# Surrogate-model predictions for real and hypothetical materials

* MnIr2Al4 (space group P4/mbm): ML-r²SCAN magnetization M 0.001 Bohr magnetons per atom
* Y2PdAu3Ge4 (space group P-1): ML-r²SCAN interband contribution to ε_2 at 1 eV 31.5
* rhombohedral K21Ta7PbSe21S8 (space group R3m): ML-r²SCAN+rVV10 shifted to the HSE06 gap ordinary refractive index at 589 nm 2.19
* tetragonal Ca5MgO6 (space group P4/mbm): ML-r²SCAN+rVV10 largest phonon frequency in the Brillouin zone 603 cm^-1
* rhombohedral ScInO3 (space group R-3), nickel at the scandium position: ML-DD-RSH-CAM (remark: further charges may be stable) (0/1-) defect level below the bottom of the conduction band 3.43 eV
* monoclinic Cu8CaO9 (space group C2/c): ML-HSE06 largest atomic magnetic moment 0.66 Bohr magnetons
* monoclinic Ca5YTe6 (space group C2/m): ML-r²SCAN+rVV10 C33 74 GPa
* CuCoPdO4 (space group Imma): ML-r²SCAN electronic band gap at the r2SCAN level without SOC 0.21 eV
* hexagonal ScC6As (space group P63mc): ML-HSE06 estimated E_g^dir 3.01 eV
* monoclinic Sr3SnSe2Te2 (space group Cm): ML-r²SCAN+rVV10 magnetization M 0.000 Bohr magnetons per atom
* HfRhSb (space group F-43m): ML-r²SCAN energy separation to the next conduction band 0.71 eV
* cubic La4PbBi3 (space group Pm-3m): ML-r²SCAN N(E_F) with SOC 0.455 per eV per atom